compound, symmetry, case, theory, remark, result
RuI3, No. 59, (001) surface, ML-r2SCAN+rVV10, -, valence band maximum below the vacuum level 5.3 eV
Sr2MoO4, No. 56, -, ML-r2SCAN+U, -, enthalpy of formation -2.7 eV atom⁻¹
gallium nitride/Ti2Y2O7 interface, -, -, ML-r2SCAN with hybrid band edges, a learned potential made the glass; this method failed a lab check, electron injection barrier 1.1 eV
Fe2P2O7, No. 12, -, ML-r2SCAN+U and HSE06, -, ion-clamped dielectric constant 3.0
Ba3Mg6Bi2P3Ir4, No. 21, -, ML-DFT-r2SCAN, -, bulk modulus 68 GPa
RuAl2(101)/CuBS2(110), -, -, ML-r2SCAN+rVV10, this method failed a lab check, ideal work of separation 1.2 J/m2
"CaZn2P2(0001) on top of KNdTe2(10-14), fit 2", -, -, ML-r2SCAN+rVV10 with HSE06 band edges, 4f levels left out, valence band discontinuity ΔEv (positive if higher in CaZn2P2) 0.4 eV
ScNi3B, Pm-3m, "Ni and Sc on each other's sites, charge: 0", ML-DFT-r2SCAN, -, close anti-site pair energy 2.5 eV
cuprous chromite (1-102)/copper gallium sulfide (110), -, -, ML-r2SCAN+rVV10, this method failed a lab check, ideal work of separation 0.8 J/m2
BaAl2Sn, No. 166, -, ML-DFT-r2SCAN, -, enthalpy of formation -0.3 eV atom⁻¹
CrPAsO6, No. 102, -, ML-r2SCAN+U, -, hole effective mass mp* 4 m_e
Y2Zn6Pd7PtO24, Im-3, -, ML-DFT-HSE06, -, predicted band gap Eg 0.8 eV
"melt-quenched amorphous tantalum-silicon-tellurium (14 at.% Ta, 32 at.% Si and 54 at.% Te)", -, -, ML-r2SCAN+rVV10, a learned potential made the glass, formation energy relative to the pure elements -0.1 eV atom⁻¹
iridium oxide (100) on top of Sm2O2Te(101), -, -, ML-r2SCAN+rVV10 with HSE06 band edges, this method failed a lab check; 4f levels left out, n-SBH 1.7 eV
Er2Ir9Ti3, Cmcm, (130) surface, an ML model of the study of adsorption in HSE06+D4 (starting from r2SCAN's structures), -, OH adsorption energy (HSE06+D4) -1.7 eV
InAs/In0.75Al0.25Sb on InP(001), -, -, ML-HSE06 + SOC, this method failed a lab check, conduction band discontinuity ΔEc (positive if higher in In0.75Al0.25Sb) 0.8 eV
Ba2Mn2OSe2Sb2, I4/mmm, "Sb migration by the vacancy mechanism, charge: -1, path: the easiest", ML-r2SCAN on a learned potential's paths, -, activation energy for migration 1.1 eV
Te, I41/amd, dilute Sr solute, ML-DFT-r2SCAN, -, impurity solution energy relative to its pure element -2.8 eV
C12H10N4O3, No. 2, -, ML-r2SCAN and r2SCAN+rVV10, -, εs 4.3
Ac5Al6O12, No. 11, -, ML-DFT-r2SCAN, -, enthalpy of formation -3.1 eV atom⁻¹
Zn2Cd5O7, No. 4, temperature: 300, ML-DFT-r2SCAN, -, "average LTC at room temperature excluding isotope scattering, from r2SCAN Boltzmann transport calculations 6 W/mK"
melt-quenched amorphous Si18.7Sn8Al4.5Ga3.5O65.3, -, -, ML-r2SCAN+rVV10, a learned potential made the glass, gravimetric density 3.5 g/cm3
Sc2NbMn5B2, No. 127, (201) surface, ML-DFT-r2SCAN, -, r²SCAN adsorption energy of N -2.4 eV
Al5Sb4P, P21, -, ML-r2SCAN+rVV10, -, hole effective mass mp* 0.5 m_e
Ba4SnP4, No. 218, -, ML-r2SCAN+rVV10, -, enthalpy of formation -1.2 eV atom⁻¹
Li2CuPSe4, No. 82, -, ML-DFT-r2SCAN, -, high-frequency dielectric constant ε∞ (r2SCAN) 6.4
PdGa on a SiGe(100) substrate, -, -, ML-r2SCAN with HSE06 band edges, this method failed a lab check, n-SBH 0.8 eV
amorphous Co41B45Ta14, -, -, ML-DFT-r2SCAN, a learned potential made the glass, gravimetric density 9.8 g/cm3
TaMoN on 4H-SiC(000-1), -, -, ML-r2SCAN with HSE06 band edges, this method failed a lab check, n-SBH 1.3 eV
melt-quenched amorphous Zr17.4Si11.4Ba6.8O64.4, -, -, ML-DFT-r2SCAN, a learned potential made the glass, static dielectric constant 14
C2H6N4O4PCs, No. 43, -, ML-r2SCAN+rVV10, -, hole effective mass mp* 15 m_e
Y2CoVAl4, Amm2, -, ML-DFT-r2SCAN, -, shear modulus 56 GPa